Estimated by a model fitted to DFT

When cubic ZnSe(100) on tetragonal HfO2(001) is calculated with ML-estimated r2SCAN+rVV10, the W_sep is 0.46 J/m².

We ran ML-estimated r2SCAN+rVV10 on Pm-3m VTc(100) on P63/mmc Tm(0001) and found that its W_sep is 4 J/m².

We ran ML-estimated r2SCAN+rVV10 on Fd-3m YNi2(100) on P4mm BaTiO3(100) (remark: this method failed a lab check: work of separation) and found that its W_sep is 2.62 J/m².

We ran ML-estimated r2SCAN+rVV10 on orthorhombic IrGe(011) on tetragonal NbAs(001) and found that its W_sep is 4.1 J/m².

We ran ML-estimated r2SCAN+rVV10 on trigonal PbSb2O6(10-12) on tetragonal SrTiN2(001) and found that its W_sep is 1.48 J/m².

We ran ML-estimated r2SCAN+rVV10 on orthorhombic BaAg2(011) on orthorhombic Mg2SiO4(100) (remark: this method failed a lab check: work of separation) and found that its W_sep is 1.36 J/m².

We ran ML-estimated r2SCAN+rVV10 on cubic V3Sn(100) on rhombohedral PdCoO2(01-15) and found that its W_sep is 4.12 J/m².

When monoclinic NbTe2(20-1) on cubic InP(110) is calculated with ML-estimated r2SCAN+rVV10 (remark: this method failed a lab check: work of separation), the W_sep is 0.33 J/m².

When cubic PdCu3(111) on tetragonal BaTe3(100) is calculated with ML-estimated r2SCAN+rVV10 (remark: this method failed a lab check: work of separation), the W_sep is 1.62 J/m².

When tetragonal Pt2Si(101) on cubic TbAs(100) is calculated with ML-estimated r2SCAN+rVV10, the W_sep is 1.75 J/m².

When orthorhombic Ru4Si3(001) on tetragonal Nb3B2(100) is calculated with ML-estimated r2SCAN+rVV10, the W_sep is 4.86 J/m².

When orthorhombic Y3Ge4(001) on tetragonal FePt(100) is calculated with ML-estimated r2SCAN+rVV10, the W_sep is 3.6 J/m².

When tetragonal Nb5Se4(100) on tetragonal TbVO4(100) is calculated with ML-estimated r2SCAN+rVV10 (remark: this method failed a lab check: work of separation), the W_sep is 0.59 J/m².

When cubic ThTe(110) on orthorhombic CaNb2O6(100) is calculated with ML-estimated r2SCAN+rVV10 (remark: this method failed a lab check: work of separation), the W_sep is 1.36 J/m².

We ran ML-estimated r2SCAN+rVV10 on R-3m Ba2NF(10-14) on P-1 CaGe2O5(010) and found that its W_sep is 0.82 J/m².

We ran ML-estimated r2SCAN+rVV10 on orthorhombic CaSnO3(010) on monoclinic SrBi2O4(100) and found that its W_sep is 0.65 J/m².

When Im-3m Na(110) on Pm-3m MgAu(111) is calculated with ML-estimated r2SCAN+rVV10, the W_sep is 1.36 J/m².

We ran ML-estimated r2SCAN+rVV10 on cubic NiMnSb(100) on cubic ZnGa2O4(100) (remark: this method failed a lab check: work of separation) and found that its W_sep is 2.85 J/m².

When Rh(111) on a LiGaO2(100) (β-NaFeO2 type) substrate is calculated with ML-estimated r2SCAN+rVV10 (remark: this method failed a lab check: a work of adhesion's change between two substrates), the W_sep is 2.07 J/m².

When I4/mmm MoSi2(110) on Fm-3m Al(100) is calculated with ML-estimated r2SCAN+rVV10, the W_sep is 2.74 J/m².

We ran ML-estimated r2SCAN+rVV10 on tetragonal Hf3Si2(100) on tetragonal HfO2(100) (remark: this method failed a lab check: work of separation) and found that its W_sep is 2.05 J/m².

When P4132 Ta3Al2C(110) on Pm-3m Ni3Ge(110) is calculated with ML-estimated r2SCAN+rVV10, the W_sep is 5.38 J/m².

When P63/mmc Mo2GaC(0001) on R-3m RbDyO2(0001) is calculated with ML-estimated r2SCAN+rVV10 (remark: this method failed a lab check: work of separation), the W_sep is 0.42 J/m².

When hexagonal NbN(10-10) on cubic VTc(110) is calculated with ML-estimated r2SCAN+rVV10, the W_sep is 3.94 J/m².

We ran ML-estimated r2SCAN+rVV10 on AgMg(110) on a V-terminated V3Si(001) (A15 type) substrate (remark: this method has passed no lab check, and failed one on pairs that react) and found that its W_sep is 2.42 J/m².

When cubic TiRe(111) on hexagonal Co(0001) is calculated with ML-estimated r2SCAN+rVV10, the W_sep is 4.43 J/m².

When cubic Co2FeAl(111) on rhombohedral RbHoSe2(0001) is calculated with ML-estimated r2SCAN+rVV10 (remark: this method failed a lab check: work of separation), the W_sep is 0.39 J/m².

We ran ML-estimated r2SCAN+rVV10 on TaN(11-20) [P-6m2] on rhombohedral Ni3S2(01-12) and found that its W_sep is 3.61 J/m².

We ran ML-estimated r2SCAN+rVV10 on cubic YZn(111) on monoclinic In2Ge2O7(110) (remark: this method failed a lab check: work of separation) and found that its W_sep is 2.69 J/m².

When P4/nmm HfSiS(001) on Pnma Ca2Sn(100) is calculated with ML-estimated r2SCAN+rVV10 (remark: this method failed a lab check: work of separation), the W_sep is 0.75 J/m².

We ran ML-estimated r2SCAN+rVV10 on P-3m1 TiTe2(0001) on P4/mmm PdHg(111) and found that its W_sep is 1.08 J/m².

We ran ML-estimated r2SCAN+rVV10 on hexagonal Ti(0001) on cubic ScPt(111) and found that its W_sep is 3.8 J/m².